Estimated by a model fitted to DFT

Crystal	Space group	Case	Theory	Remark	Result
bixbyite Y2O3	-	nearest-neighbor pair of a zinc atom occupying an yttrium site and a titanium atom occupying an yttrium site	surrogate HSE06	shallow levels aren't counted	+2/+1 thermodynamic level below the CBM 4.96 eV
HfO2	Pca21	B on Hf's site next to S on O's site	ML-estimated HSE06	shallow levels aren't counted	-1/-3 thermodynamic level below the CBM 0.45 eV
c-Si	-	nearest-neighbor pair of an extra, interstitial Cr atom and substitutional Pd on the Si sublattice	estimated HSE06	shallow levels aren't counted	distance of the +1/0 level below the conduction band 0.78 eV